LiVRhGa in F-43m, cubic | ML-DFT-r2SCAN | isotope-pure κph at T = 300 K, averaged over directions (BTE, r2SCAN) 18 W/m·K
NaFeSe2 in C2/m, at 300 K | ML-r2SCAN+rVV10 | κL (isotopically pure) 1.4 W/m·K
Ta2Ni3Se8 in Pbam, orthorhombic, for T = 300 K | ML-DFT-r2SCAN | κL (isotopically pure) 9 W/m·K
Ba2Cd3H10 in C2/m, monoclinic | ML-DFT-r2SCAN | isotope-pure κph at T = 300 K, averaged over directions (BTE, r2SCAN) 1.8 W/m·K
Gd3Y13O23 in P1, triclinic, for T = 300 K | ML-DFT-r2SCAN | κL (isotopically pure) 9 W/m·K
SrZn3O4 in Pmn21, at 300 K | ML-DFT-r2SCAN | κL (isotopically pure) 5 W/m·K
Ga5As3S3 in Pmm2, orthorhombic | ML-DFT-r2SCAN | isotope-pure κph at T = 300 K, averaged over directions (BTE, r2SCAN) 13 W/m·K
Ba2SrTe3 in Fdd2, orthorhombic | ML-r2SCAN+rVV10 | isotope-pure κph at T = 300 K, averaged over directions (BTE, r2SCAN) 3.1 W/m·K
Ca2ZrMnO6 in P21/c, at 300 K | ML-DFT-r2SCAN | κL (isotopically pure) 6 W/m·K
mercuric chloride in P-4m2, tetragonal, temperature: 300 | ML-r2SCAN+rVV10 | isotope-pure κph at T = 300 K, averaged over directions (BTE, r2SCAN) 0.6 W/m·K
zinc indium sulfide in Pnma, orthorhombic, for T = 300 K | ML-DFT-r2SCAN | κL (isotopically pure) 4 W/m·K
BeZn4S5 in Cmc21 | ML-r2SCAN+rVV10 | isotope-pure κph at T = 300 K, averaged over directions (BTE, r2SCAN) 19 W/m·K
cadmium titanate in R-3, rhombohedral, for T = 300 K | ML-DFT-r2SCAN | κL (isotopically pure) 6 W/m·K
SmZrScZnO6 in Cc, monoclinic | ML-DFT-r2SCAN | isotope-pure κph at T = 300 K, averaged over directions (BTE, r2SCAN) 2.8 W/m·K
InGaO2 in R3m, rhombohedral, temperature: 300 | ML-r2SCAN+rVV10 | isotope-pure κph at T = 300 K, averaged over directions (BTE, r2SCAN) 20 W/m·K
LiBTeSe in I-42d, tetragonal, temperature: 300 | ML-r2SCAN+rVV10 | isotope-pure κph at T = 300 K, averaged over directions (BTE, r2SCAN) 9 W/m·K
Y2Lu3Zn3Ag3S12 in P21 | ML-r2SCAN+rVV10 | isotope-pure κph at T = 300 K, averaged over directions (BTE, r2SCAN) 0.9 W/m·K
KMgSnNbO6 in F-43m, cubic, temperature: 300 | ML-DFT-r2SCAN | isotope-pure κph at T = 300 K, averaged over directions (BTE, r2SCAN) 8 W/m·K
Ba3CaCdSnO7 in P-1, triclinic, for T = 300 K | ML-DFT-r2SCAN | κL (isotopically pure) 2.1 W/m·K
Rb2Te3O7 in P-1, at 300 K | ML-DFT-r2SCAN | κL (isotopically pure) 0.7 W/m·K
C11H13BrO3 in C2, at 300 K | ML-DFT-r2SCAN | κL (isotopically pure) 1.4 W/m·K
MgZnCo2F8 in P21, monoclinic, for T = 300 K | ML-r2SCAN+U | κL (isotopically pure) 5 W/m·K
MgCd2Sb6 in F222, orthorhombic, for T = 300 K | ML-r2SCAN+rVV10 | κL (isotopically pure) 1.5 W/m·K
SrBiO(BO3) in C2/m, at 300 K | ML-DFT-r2SCAN | κL (isotopically pure) 2.2 W/m·K
copper(II) gallate in I41/amd, tetragonal, for T = 300 K | ML-DFT-r2SCAN | κL (isotopically pure) 6 W/m·K
Cs4GaAlAs2Se2 in C2, monoclinic, temperature: 300 | ML-DFT-r2SCAN | isotope-pure κph at T = 300 K, averaged over directions (BTE, r2SCAN) 0.5 W/m·K
Ta3NbTeSe3O18 in P-1, triclinic | ML-DFT-r2SCAN | isotope-pure κph at T = 300 K, averaged over directions (BTE, r2SCAN) 2.2 W/m·K
KInO2 in R-3m, rhombohedral, for T = 300 K | ML-r2SCAN+rVV10 | κL (isotopically pure) 11 W/m·K
Ra3HfSnAs4 in C2/c, monoclinic, for T = 300 K | ML-r2SCAN+rVV10 | κL (isotopically pure) 0.8 W/m·K
InGaW2N6 in Pnma, at 300 K | ML-DFT-r2SCAN | κL (isotopically pure) 8 W/m·K
Ba5Na3NbN8 in Pbcm, orthorhombic | ML-DFT-r2SCAN | isotope-pure κph at T = 300 K, averaged over directions (BTE, r2SCAN) 1.3 W/m·K
MgSrO2 in P3m1 | ML-DFT-r2SCAN | isotope-pure κph at T = 300 K, averaged over directions (BTE, r2SCAN) 12 W/m·K